Machine-learning estimates, not calculations

O on In's site next to interstitial K in InGaZnO4 [P2/m] (an ordered alloy) was studied in ML-HSE06 hybrid DFT (remark: shallow levels aren't counted), where its (1+/0) level relative to the valence band maximum equals 1.84 eV.
Within ML-HSE06 hybrid DFT, a Be–Li defect pair (Be_Mg–Liᵢ) in MgO (magnesium oxide) (remark: shallow levels aren't counted) is found to have a (2+/1+) level relative to the valence band maximum of 0.04 eV.
A Si–Ni defect pair (Si_As–Niᵢ) in AlAs (aluminum arsenide) was studied in estimated HSE06 hybrid DFT (remark: shallow levels aren't counted), where its (1+/0) level relative to the valence band maximum equals 0.67 eV.
Within surrogate HSE06 hybrid DFT, a Na–W defect pair (NaZr–WZr) in baddeleyite (zirconia) (remark: shallow levels aren't counted) is found to have a (1+/1−) level relative to the valence band maximum of 1.19 eV.
Within ML-estimated HSE06 hybrid DFT, an Y–Zr defect pair (YSi–ZrSi) in β-silicon nitride (remark: shallow levels aren't counted) is found to have a (1−/2−) level relative to the valence band maximum of 4.83 eV.
Within ML-predicted HSE06 hybrid DFT, a Cu–Mn defect pair (Cu_Ga–Mnᵢ) in monoclinic gallium oxide (remark: shallow levels aren't counted) is found to have a (3+/2+) level relative to the valence band maximum of 0.53 eV.
A N–Te defect pair (NO–TeO) in ZnO (zinc oxide) was studied in ML-estimated HSE06 hybrid DFT (remark: shallow levels aren't counted), where its (2+/1+) level relative to the valence band maximum equals 0.48 eV.
Within ML-estimated HSE06 hybrid DFT, a Fe–Mn defect pair (Feᵢ–Mnᵢ) in Si (silicon) (remark: shallow levels aren't counted) is found to have a (1+/0) level relative to the valence band maximum of 1.02 eV.
Ca on Y's site next to Zn on Y's site in cubic Y2O3 [Ia-3] was studied in surrogate HSE06 hybrid DFT (remark: shallow levels aren't counted), where its (1+/0) level relative to the valence band maximum equals 0.72 eV.
A Be–Ta defect pair (BeGa–TaGa) in GaP (gallium phosphide) was studied in estimated HSE06 hybrid DFT (remark: shallow levels aren't counted), where its (0/1−) level relative to the valence band maximum equals 1.62 eV.
Be on Zr's site next to a vacancy of Zr in HfZrO4 [Pc] (an ordered alloy) was studied in estimated HSE06 hybrid DFT (remark: shallow levels aren't counted), where its (4−/6−) level relative to the valence band maximum equals 2.46 eV.
Within surrogate HSE06 hybrid DFT, a B–Ti defect pair (BHf–TiHf) in m-hafnium oxide (remark: shallow levels aren't counted) is found to have a (1−/2−) level relative to the valence band maximum of 3.97 eV.
Within ML-HSE06 hybrid DFT, a Cl–Be defect pair (Cl_Se–Beᵢ) in 2H-tungsten diselenide (remark: shallow levels aren't counted) is found to have a (1+/0) level relative to the valence band maximum of 1.2 eV.
Within ML-predicted HSE06 hybrid DFT, C on Si's site next to Pt on Ge's site in zinc-blende SiGe [F-43m] (an ordered alloy) (remark: shallow levels aren't counted) is found to have a (1−/2−) level relative to the valence band maximum of 1.09 eV.
Within ML-predicted HSE06 hybrid DFT, a F–Nb defect pair (FO–NbSc) in cubic scandium oxide (remark: shallow levels aren't counted) is found to have a (1+/0) level relative to the valence band maximum of 5 eV.
Within ML-predicted HSE06 hybrid DFT, a Cd–Co defect pair (Cd_Ga–Coᵢ) in GaN (gallium nitride) (remark: shallow levels aren't counted) is found to have a (1+/0) level relative to the valence band maximum of 1.91 eV.
Within ML-estimated HSE06 hybrid DFT, a Mg–Ti defect pair (MgB–TiB) in hexagonal boron nitride (remark: shallow levels aren't counted) is found to have a (1+/0) level relative to the valence band maximum of 1.22 eV.
In on La's site next to interstitial N in rhombohedral LaAlO3 [R-3c] was studied in surrogate HSE06 hybrid DFT (remark: shallow levels aren't counted), where its (1+/0) level relative to the valence band maximum equals 2.32 eV.
A Si–N defect pair (Si_C–Nᵢ) in cubic diamond (carbon) was studied in ML-estimated HSE06 hybrid DFT (remark: shallow levels aren't counted), where its (0/1−) level relative to the valence band maximum equals 3.1 eV.
Within ML-estimated HSE06 hybrid DFT, a Ca–Na defect pair (CaSn–NaSn) in rutile tin dioxide (remark: shallow levels aren't counted) is found to have a (2−/3−) level relative to the valence band maximum of 1.97 eV.
A Zr–Co defect pair (Zr_Al–Coᵢ) in sapphire (alumina) was studied in ML-estimated HSE06 hybrid DFT (remark: shallow levels aren't counted), where its (1−/2−) level relative to the valence band maximum equals 7.71 eV.
Within ML-predicted HSE06 hybrid DFT, an Ag–Te defect pair (AgGe–TeGe) in Ge (germanium) (remark: shallow levels aren't counted) is found to have a (0/1−) level relative to the valence band maximum of 0.74 eV.
Within ML-HSE06 hybrid DFT, a Mg–W defect pair (MgGa–WGa) in GaAs (gallium arsenide) (remark: shallow levels aren't counted) is found to have a (0/1−) level relative to the valence band maximum of 1.26 eV.
Li on Zn's site next to Ti on Zn's site in zinc-blende ZnSe [F-43m] was studied in ML-predicted HSE06 hybrid DFT (remark: shallow levels aren't counted), where its (1+/0) level relative to the valence band maximum equals 1.35 eV.